Machine-learning estimates, not calculations

ScS (100)/AlN (11-20)
functional: ML-predicted r2SCAN+rVV10
remark: this method failed a lab check: work of separation
ideal work of separation: 2.36 J m-2

TiRu (100)/Ta2Ni (211)
functional: ML-predicted r2SCAN+rVV10
ideal work of separation: 5.1 J m-2

Fm-3m ThSe(100) on Ibam Ti6Ge5(010)
functional: ML-predicted r2SCAN+rVV10
ideal work of separation: 1.96 J m-2

BAsO4 (100)/AlTaO4 (010)
functional: ML-predicted r2SCAN+rVV10
ideal work of separation: 0.66 J m-2